Machine-learning estimates, not calculations

{"formula": "rhombohedral B(101̄1) with a hexagonal Re(101̄1) overlayer", "xc": "estimated r²SCAN+rVV10", "remark": "this method failed a lab check: work of separation", "work of separation [J m-2]": 4.91}
{"formula": "Al₃Sc(111)/MnP-type PtSi(210) interface", "xc": "estimated r²SCAN+rVV10", "remark": "this method has passed no lab check, and failed one on pairs that react", "work of separation [J m-2]": 2.47}
{"formula": "defect chalcopyrite ZnAl₂Te₄(100) with a trigonal Zr₅Te₆(101̄1) overlayer", "xc": "estimated r²SCAN+rVV10", "remark": "this method failed a lab check: work of separation", "work of separation [J m-2]": 0.62}
{"formula": "tetragonal TaP(001) with an orthorhombic Cu₃Sn(100) overlayer", "xc": "estimated r²SCAN+rVV10", "work of separation [J m-2]": 3.72}
{"formula": "I4/m Ti4O5(001) on P21/c MoO2(010)", "xc": "estimated r²SCAN+rVV10", "work of separation [J m-2]": 2.15}
{"formula": "Fd-3m LaRu2(100) on P-62m TaN(10-11)", "xc": "estimated r²SCAN+rVV10", "work of separation [J m-2]": 3.49}
{"formula": "Ag(111)/berlinite-type GaPO₄(011̄2) interface", "xc": "estimated r²SCAN+rVV10", "remark": "this method failed a lab check: a work of adhesion's change between two substrates", "work of separation [J m-2]": 0.39}
{"formula": "RuAl(110) on Ti-ended PbTiO3(100) (tetragonal perovskite structure)", "xc": "estimated r²SCAN+rVV10", "remark": "this method failed a lab check: a work of adhesion's change between two substrates", "work of separation [J m-2]": 1.88}
{"formula": "cubic CsBr(100) with a zinc-blende AlSb(110) overlayer", "xc": "estimated r²SCAN+rVV10", "work of separation [J m-2]": 0.55}
{"formula": "rhombohedral CrBr₃(0001) with a cubic ZrRh₃(111) overlayer", "xc": "estimated r²SCAN+rVV10", "remark": "this method failed a lab check: work of separation", "work of separation [J m-2]": 0.66}
{"formula": "P63/mmc La(0001) on P63/mmc AuSn(0001)", "xc": "estimated r²SCAN+rVV10", "work of separation [J m-2]": 3.2}
{"formula": "tetragonal FePt(101) with an AlB2-type YSi₂(101̄1) overlayer", "xc": "estimated r²SCAN+rVV10", "work of separation [J m-2]": 2.99}